Estimated by a model fitted to DFT

Compound & Functional & Remark & Work of separation [J/m²] \\
\hline
NiAl(110) coating on Re-terminated ReB$_2$(0001) (rhenium diboride type) & ML-r2SCAN+rVV10 & this method has passed no lab check, and failed one on pairs that react & 4.5 \\
R$\bar{3}$m Y$_2$C(0001)/I4$_1$/amd GdVO$_4$(100) & ML-r2SCAN+rVV10 & this method failed a lab check: work of separation & 2.4 \\
R$\bar{3}$m PdCoO$_2$(01$\bar{1}$2)/P2$_1$/m TaS$_3$(10$\bar{2}$) & ML-r2SCAN+rVV10 & - & 0.6 \\
RuAl(110) coating on B$_2$O$_3$(01$\bar{1}$1) (trigonal boria type) & ML-r2SCAN+rVV10 & this method failed a lab check: a work of adhesion's change between two substrates & 0.6 \\
P$\bar{4}$m2 AlInAs$_2$(100) [zincblende (110)]/I$\bar{4}$ ZnGa$_2$Te$_4$(100) & ML-r2SCAN+rVV10 & - & 0.5 \\
Cmcm ScGe$_2$(010)/Im$\bar{3}$m V(100) & ML-r2SCAN+rVV10 & - & 3.9 \\
Ce(111) coating on Ti-terminated Ti$_2$AlN(0001) (211 MAX type) & ML-r2SCAN+rVV10 & this method has passed no lab check, and failed one on pairs that react & 3.1 \\
Fm$\bar{3}$m Ac(111)/Fmmm Cs$_2$P$_3$(001) & ML-r2SCAN+rVV10 & this method failed a lab check: work of separation & 0.2 \\
Pmmn RuB$_2$(001)/Fm$\bar{3}$m ThSe(100) & ML-r2SCAN+rVV10 & - & 2.5 \\
R3m MoS$_2$(0001)/Fm$\bar{3}$m NaI(100) & ML-r2SCAN+rVV10 & - & 0.2 \\
R$\bar{3}$c LaCuO$_3$(01$\bar{1}$2)/Fm$\bar{3}$m NaCl(110) & ML-r2SCAN+rVV10 & this method failed a lab check: work of separation & 0.7 \\
P4$_1$32 Mo$_3$Al$_2$C(100)/Fm$\bar{3}$m NbN(100) & ML-r2SCAN+rVV10 & - & 3.8 \\
P6$_3$mc InN(11$\bar{2}$0)/Pm$\bar{3}$m KMgF$_3$(110) & ML-r2SCAN+rVV10 & - & 0.9 \\
P-6m2 TaN(11-20) on P21/c MoO2(010) & ML-r2SCAN+rVV10 & - & 2.6 \\
P21/m MoTe2(001) on I4/m Ti5Se4(100) & ML-r2SCAN+rVV10 & - & 0.4 \\
I4$_1$md NbAs(001)/Pm$\bar{3}$m LiTl(111) & ML-r2SCAN+rVV10 & - & 2.3 \\
Fm$\bar{3}$m Cs$_2$SnCl$_6$(100)/P2$_1$/c La$_2$SiO$_5$(100) & ML-r2SCAN+rVV10 & - & 0.4 \\
Fm$\bar{3}$m Ir(110)/P2$_1$/c Ba$_2$Bi$_2$O$_5$(100) & ML-r2SCAN+rVV10 & this method failed a lab check: work of separation & 1.8 \\
Fm$\bar{3}$m LaMg$_3$(100)/Fm$\bar{3}$m NbC(100) & ML-r2SCAN+rVV10 & - & 1.8 \\
Fm$\bar{3}$m HfN(100)/P$\bar{4}$m2 HgCdTe$_2$(001) [zincblende (100)] & ML-r2SCAN+rVV10 & this method failed a lab check: work of separation & 1.3 \\
Pmmn Ag3Sn(001) on R-3m Ba2PCl(10-14) & ML-r2SCAN+rVV10 & this method failed a lab check: work of separation & 1 \\
Fm$\bar{3}$m NdSb(100)/R$\bar{3}$m Bi$_2$Te$_3$(0001) & ML-r2SCAN+rVV10 & this method failed a lab check: work of separation & 0.4 \\
I4/mmm Gd$_2$BiO$_2$(103)/Pnnm PtGe$_2$(010) & ML-r2SCAN+rVV10 & - & 1.1 \\
F$\bar{4}$3m InP(100)/I$\bar{4}$2d CdSnAs$_2$(100) & ML-r2SCAN+rVV10 & - & 1.4 \\
Pmmn Cu3Al(100) on P6322 Ni3N(0001) & ML-r2SCAN+rVV10 & - & 4.4 \\
Pm$\bar{3}$m TiIr$_3$(111)/P$\bar{3}$m1 SrMg$_2$Sb$_2$(0001) & ML-r2SCAN+rVV10 & this method failed a lab check: work of separation & 2.2 \\
P63/m Nb3S4(10-10) on R-3m AgScO2(01-12) & ML-r2SCAN+rVV10 & this method failed a lab check: work of separation & 1.3 \\
Pnnm RuSb$_2$(110)/Fdd2 Ba$_3$P$_4$(100) & ML-r2SCAN+rVV10 & - & 1.5 \\
Pnma Cr$_3$C$_2$(001)/Pm$\bar{3}$m ThTe(110) & ML-r2SCAN+rVV10 & - & 3.1 \\
Ce(111) coating on BN(0001) (layered boron nitride structure) & ML-r2SCAN+rVV10 & this method failed its lab check & 0.3 \\
Cmc21 Ca3Ti2O7(100) on Fm-3m AgCl(100) & ML-r2SCAN+rVV10 & - & 1.1 \\
P6$_3$/mmc MnSb(10$\bar{1}$0)/Pmmn CuTe(001) & ML-r2SCAN+rVV10 & - & 0.4 \\